# Output of a DFT surrogate for known or invented materials (not simulated directly)

ML-HSE06 + spin-orbit coupling gives the In0.5Al0.3125Ga0.1875As/In0.6875Al0.0625Ga0.25As heterojunction, (001) orientation, at the in-plane lattice constant of GaAs (remark: this method failed a lab check) a band offset CBM(second layer) − CBM(first layer) of -0.37 eV.